Machine-learning estimates for real and hypothetical materials

When amorphous Si73Al27 oxynitride with 82% N is calculated with ML-r²SCAN with HSE06's shift (remark: a learned potential made the glass; this method failed a lab check), the predicted optical band gap Eg from the Tauc plot is 4.71 eV.
We ran ML-r²SCAN with HSE06's shift on Ti0.37Sn0.21S0.42 glass (remark: a learned potential made the glass; this method failed a lab check) and found that its predicted optical band gap Eg from the Tauc plot is 1.80 eV.
When Ta0.79Hf0.15Ba0.06O2.335 glass is calculated with ML-r²SCAN with HSE06's shift (remark: a learned potential made the glass; this method failed a lab check), the predicted optical band gap Eg from the Tauc plot is 4.72 eV.
We ran ML-r²SCAN with HSE06's shift on Ti0.86Al0.14O1.93 glass (remark: a learned potential made the glass; this method failed a lab check) and found that its predicted optical band gap Eg from the Tauc plot is 4.03 eV.
We ran ML-r²SCAN with HSE06's shift on amorphous Ni53Hf38Sr9 oxide (remark: a learned potential made the glass; this method failed a lab check) and found that its predicted optical band gap Eg from the Tauc plot is 4.55 eV.
We ran ML-r²SCAN with HSE06's shift on amorphous P24Te63S13 (remark: a learned potential made the glass; this method failed a lab check) and found that its predicted optical band gap Eg from the Tauc plot is 0.63 eV.
When amorphous Ge56Sn11Te19S14 is calculated with ML-r²SCAN with HSE06's shift (remark: a learned potential made the glass; this method failed a lab check), the predicted optical band gap Eg from the Tauc plot is 0.37 eV.
When B0.69Si0.23Ti0.08O1.655 glass is calculated with ML-r²SCAN with HSE06's shift (remark: a learned potential made the glass; this method failed a lab check), the predicted optical band gap Eg from the Tauc plot is 5.27 eV.
When Hf0.71Si0.15Ti0.07Ba0.07O1.93 glass is calculated with ML-r²SCAN with HSE06's shift (remark: a learned potential made the glass; this method failed a lab check), the predicted optical band gap Eg from the Tauc plot is 4.58 eV.
We ran ML-r²SCAN with HSE06's shift on Te0.62Hf0.29Zr0.09O2 glass (remark: a learned potential made the glass; this method failed a lab check) and found that its predicted optical band gap Eg from the Tauc plot is 3.78 eV.
We ran ML-r²SCAN with HSE06's shift on Al0.84La0.16O1.5 glass (remark: a learned potential made the glass; this method failed a lab check) and found that its predicted optical band gap Eg from the Tauc plot is 6.26 eV.
We ran ML-r²SCAN with HSE06's shift on Hf0.69Mg0.25La0.06O1.72 glass (remark: a learned potential made the glass; this method failed a lab check) and found that its predicted optical band gap Eg from the Tauc plot is 5.60 eV.
We ran ML-r²SCAN with HSE06's shift on amorphous Ge31Te59Se10 (remark: a learned potential made the glass; this method failed a lab check) and found that its predicted optical band gap Eg from the Tauc plot is 0.59 eV.
We ran ML-r²SCAN with HSE06's shift on Ag0.24Ga0.04Se0.72 glass (remark: a learned potential made the glass; this method failed a lab check) and found that its predicted optical band gap Eg from the Tauc plot is 0.77 eV.
We ran ML-r²SCAN with HSE06's shift on GeAlOxNy glass (Ge:Al = 89:11, O:N = 95:5) (remark: a learned potential made the glass; this method failed a lab check) and found that its predicted optical band gap Eg from the Tauc plot is 4.47 eV.
When Sb0.11Te0.44Se0.45 glass is calculated with ML-r²SCAN with HSE06's shift (remark: a learned potential made the glass; this method failed a lab check), the predicted optical band gap Eg from the Tauc plot is 0.73 eV.
When amorphous Si54P40W6 oxynitride with 45% N is calculated with ML-r²SCAN with HSE06's shift (remark: a learned potential made the glass; this method failed a lab check), the predicted optical band gap Eg from the Tauc plot is 4.30 eV.
When In0.15As0.39Te0.46 glass is calculated with ML-r²SCAN with HSE06's shift (remark: a learned potential made the glass; this method failed a lab check), the predicted optical band gap Eg from the Tauc plot is 0.73 eV.
When Al0.56Ti0.15Si0.15Hf0.14O1.72 glass is calculated with ML-r²SCAN with HSE06's shift (remark: a learned potential made the glass; this method failed a lab check), the predicted optical band gap Eg from the Tauc plot is 4.43 eV.
When Ga0.44Si0.4W0.13Mg0.03O1.88 glass is calculated with ML-r²SCAN with HSE06's shift (remark: a learned potential made the glass; this method failed a lab check), the predicted optical band gap Eg from the Tauc plot is 4.64 eV.
When BYOxNy glass (B:Y = 73:27, O:N = 66:34) is calculated with ML-r²SCAN with HSE06's shift (remark: a learned potential made the glass; this method failed a lab check), the predicted optical band gap Eg from the Tauc plot is 4.76 eV.
When In0.11Te0.12Se0.77 glass is calculated with ML-r²SCAN with HSE06's shift (remark: a learned potential made the glass; this method failed a lab check), the predicted optical band gap Eg from the Tauc plot is 1.10 eV.
We ran ML-r²SCAN with HSE06's shift on Sb0.09Te0.57Se0.34 glass (remark: a learned potential made the glass; this method failed a lab check) and found that its predicted optical band gap Eg from the Tauc plot is 0.62 eV.
When Al0.61Ti0.26Mg0.13O1.565 glass is calculated with ML-r²SCAN with HSE06's shift (remark: a learned potential made the glass; this method failed a lab check), the predicted optical band gap Eg from the Tauc plot is 4.41 eV.